# Output of a DFT surrogate (not simulated directly)

According to ML-r2SCAN with hybrid band edges, an a-Ac0.6Ta0.4O1.9/1L WS2 stack (remark: a learned potential made the glass; this method failed a lab check) has an electron barrier of 2.78 eV.
At the ML-r2SCAN with hybrid band edges level, an a-Ta0.8Ba0.2O2.2/SiGe3 stack (remark: a learned potential made the glass; this method failed a lab check) shows an electron barrier of 1.55 eV.